Approximate values: calculated results with some random noise added.

The approximate HSE06 hybrid DFT functional places the binding energy (positive if they attract) (between neutral defects) for a V_Mo-V_S pair in molybdenite (MoS2) (#194) at about 1.45 eV.
The binding energy (positive if they attract) (between neutral defects) for an In_Hf-S_O pair in m-HfO2 (remark: a level of In_Hf–S_O may be missing), according to approximate HSE06 hybrid DFT, is 2.36 eV.
The approximate HSE06 hybrid DFT value of the binding energy (positive if they attract) (between neutral defects) for a Sc_Zr-F_i pair in baddeleyite (ZrO2) (remark: Sc_Zr–F_i(0) can rearrange into a lower defect; the host may rearrange around Sc_Zr–F_i(0); Sc_Zr–F_i can rearrange into a lower defect; the host may rearrange around F_i(0); F_i can rearrange into a lower defect) is 1.38 eV.
Using approximate HSE06 hybrid DFT, we find that the binding energy (positive if they attract) (between neutral defects) for C on O's site next to Si on Hf's site in HfZrO4 (Pc, an ordered alloy) is 1.98 eV.
The binding energy (positive if they attract) (between neutral defects) obtained with approximate HSE06 hybrid DFT for a Mg_Si-Na_i pair in α-quartz SiO2 (#154) (remark: the host may rearrange around Mg_Si(0)) is 6.51 eV.
The binding energy (positive if they attract) (between neutral defects) for N on O's site next to interstitial Li in wurtzite ZnO (P63mc), according to approximate HSE06 hybrid DFT, is about 1.9 eV.
Approximate HSE06 hybrid DFT predicts the binding energy (positive if they attract) (between neutral defects) for S on Ge's site next to interstitial O in diamond-cubic Ge (Fd-3m) to be 0.4 eV.
Within approximate HSE06 hybrid DFT, the binding energy (positive if they attract) (between neutral defects) for a Si_Al-V_N pair in AlN comes to 1.9 eV.
Here the binding energy (positive if they attract) (between neutral defects) for Sn on Si's site next to interstitial H in diamond cubic Si (Fd-3m) is given by approximate HSE06 hybrid DFT as -0.18 eV.
In approximate HSE06 hybrid DFT, the binding energy (positive if they attract) (between neutral defects) associated with a Si_Ge-Si_Ge pair in alpha-quartz GeO2 is 0.0 eV.
The short answer is that the approximate HSE06 hybrid DFT binding energy (positive if they attract) (between neutral defects) for a La_Hf-W_Hf pair in monoclinic HfO2 (#14) is 3.10 eV.
If approximate HSE06 hybrid DFT is used for a C_N-Si_Ga pair in GaN, the resulting binding energy (positive if they attract) (between neutral defects) is about 2.91 eV.
Q: What is the approximate HSE06 hybrid DFT binding energy (positive if they attract) (between neutral defects) for Ga on Al's site next to Li on Al's site in wurtzite AlN (P63mc)? A: about -0.28 eV.
The approximate HSE06 hybrid DFT functional places the binding energy (positive if they attract) (between neutral defects) for O on N's site next to Sc on Al's site in wurtzite AlN (P63mc) at about 0.63 eV.
Question: For a vacancy of Ga next to interstitial H in zinc-blende GaP (F-43m) (remark: v_Ga can rearrange into a lower defect), what is the binding energy (positive if they attract) (between neutral defects) in approximate HSE06 hybrid DFT? Answer: 3.1 eV.
For reference, the approximate HSE06 hybrid DFT binding energy (positive if they attract) (between neutral defects) for a N_O-Li_i pair in quartz (SiO2) (#154) is about 5.16 eV.
System: an Al_Zr-La_Hf pair in ordered Hf0.5Zr0.5O2 (#7, alloy with ordered site occupancy) (remark: the host may rearrange around Al_Zr–La_Hf(0)); functional: approximate HSE06 hybrid DFT; binding energy (positive if they attract) (between neutral defects): 1.54 eV.
